About these data: all values are estimated by a machine-learned model of the named method and are neither calculated nor measured. Some random noise has been added.

The binding energy for neutral defects (positive if bound) for the Nb(Cu)-Sc(Cu) complex in Cu2O (#224), according to ML-estimated HSE06, is 0.8 eV.
Evaluating the pair binding strength (energy by which the neutral pair lies below its separate neutral constituents) for bismuth on the S sublattice and the Li_Mo substitutional defect on neighbouring sites in 1L MoS<sub>2</sub> with ML-estimated HSE06 gives 1.4 eV.
Checked the ML-estimated HSE06 binding energy of the complex for neutral pair from neutral constituents (energy cost of separating the pair) for a tin–vacancy defect pair (Sn_Si–V_O) in zircon (ZrSiO4) and got about 2.8 eV.
For a La–Co defect pair (La_Sn–Coᵢ) in tetragonal tin(II) oxide, ML-estimated HSE06 gives the Eb (neutral defects, > 0 is attractive) as 0.62 eV.
For the Ba_In–Sb_O center in bixbyite In2O3 (Ia-3), we find the ML-estimated HSE06 binding energy (positive if they attract) (between neutral defects) to be about 1.5 eV.
